- orthorhombic Tb1 Zn2 (#74): ML-DFT (r2SCAN) elastic constant (C33) 115 GPa
- monoclinic Cu3 O4 Ti1 (#10): ML-hybrid DFT (HSE06) birefringence 0.286
- orthorhombic Ge1 Se2 Sr1 (#26): ML-r²SCAN + spin-orbit coupling r2SCAN gap with the coupling 0.80 eV
- monoclinic C12 La2 Na2 Ta1 V3 (#5): ML-DFT (r2SCAN) largest atomic moment 0.45 μB
- tetragonal H1 N1 Na4 (#88): ML-DFT (r2SCAN) vibrational free energy (200 K) 33.6 meV/atom
- monoclinic O5 Ti1 Y2 (#14): ML-r²SCAN + spin-orbit coupling r2SCAN gap with the coupling 4.34 eV
- tetragonal As2 Fe1 Ti5 (#140): ML-DFT (r2SCAN) Poisson ratio 0.272
- hexagonal Cd2 O8 S3 (#189), 300 K: ML-DFT (r2SCAN) heat capacity weighted anharmonic linewidth percent of frequency 6.94